At the ML-r2SCAN+U+rVV10 level, triclinic TlSeCl7 in No. 1 shows a minimum lattice thermal conductivity of 0.320 W/m·K. According to ML-r2SCAN+rVV10, tetragonal CuAuBi4 in No. 123 (remark: probably metallic, and in good metals electrons carry most of the heat) has a minimum lattice thermal conductivity of 0.320 W/m·K. At the ML-DFT-r2SCAN level, Ni7GaAs2Te2 in I4/mmm (remark: probably metallic, and in good metals electrons carry most of the heat) shows a minimum lattice thermal conductivity of 0.90 W/m·K. According to ML-DFT-r2SCAN, orthorhombic Ti2WNb2Co6 in No. 65 (remark: probably metallic, and in good metals electrons carry most of the heat) has a minimum lattice thermal conductivity of 1.18 W/m·K. At the ML-DFT-r2SCAN level, hexagonal Sc7Tl2Ni4Ge in No. 182 (remark: probably metallic, and in good metals electrons carry most of the heat) shows a minimum lattice thermal conductivity of 0.777 W/m·K. According to ML-DFT-r2SCAN, monoclinic Fe6Ir11Pt4 in No. 12 (remark: probably metallic, and in good metals electrons carry most of the heat) has a minimum lattice thermal conductivity of 1.01 W/m·K. According to ML-DFT-r2SCAN, Sc5In2Si2 in Cmce (remark: probably metallic, and in good metals electrons carry most of the heat) has a minimum lattice thermal conductivity of 0.822 W/m·K. According to ML-DFT-r2SCAN, Hf3Al2Ge3 in P-42m (remark: probably metallic, and in good metals electrons carry most of the heat) has a minimum lattice thermal conductivity of 0.816 W/m·K. According to ML-DFT-r2SCAN, Ba6Pa2Si4Sb3 in Cm (remark: probably metallic, and in good metals electrons carry most of the heat) has a minimum lattice thermal conductivity of 0.390 W/m·K. At the ML-DFT-r2SCAN level, PrTi13 in Fm-3c (remark: probably metallic, and in good metals electrons carry most of the heat) shows a minimum lattice thermal conductivity of 0.86 W/m·K. According to ML-DFT-r2SCAN, orthorhombic Rh2TaGe in No. 63 (remark: probably metallic, and in good metals electrons carry most of the heat) has a minimum lattice thermal conductivity of 0.95 W/m·K. According to ML-DFT-r2SCAN, tetragonal Sr2CaMg3 in No. 123 (remark: probably metallic, and in good metals electrons carry most of the heat) has a minimum lattice thermal conductivity of 0.461 W/m·K.